Estimates, from a fitted model

# ML-estimated band gap [electron volts]; ML-estimated heat of formation [eV/atom]; ML-estimated thermal conductivity λ [W/(m K)]
orthorhombic K2LiBr2I (No. 62), 5.76 -1.8 0.74
Sn0.98Si0.02Se, 0.89 -0.44 1.37
Eu2Sn2P8Se5S20, 2.00 -0.59 1.14
Ce0.8La0.2Mg2H7, 2.42 -0.45 3.68
Ba2Sn0.2Ge0.8Se2Te2, 1.34 -1.4 0.62
thallium lithium lead selenide Tl3.95Li0.05PbSe3, 0.42 -0.39 0.480
LaAgSe2, 1.74 -1.5 0.92
Sb0.01AsP0.99, 0.41 -0.02 8.2
tetragonal Fe1.01Te0.48Se0.52 (No. 129), 0.68 -0.25 3.88
Er2HfS5, 1.44 -2.1 1.55
Gd2.4Sc1.6S6, 1.91 -2.3 1.37
MgInBTe4, 1.51 -0.36 1.52
GeTe0.85Ir0.15, 0.46 -0.23 1.40
BaSbBrO2, 3.49 -2.2 1.22
CdTe0.4S0.6 (F-43m), 1.66 -0.64 3.11
Rb2V0.79Nb0.21AgS4, 1.83 -1.0 0.74